single-layer GaTe supported on Rh(100) by ML-r²SCAN+rVV10 with HSE06 band edges (remark: this method failed a lab check) -> φBn 0.90 eV
monolayer GaS on VN(100) by ML-r²SCAN+rVV10 with HSE06 band edges (remark: this method failed a lab check) -> φBn 0.40 eV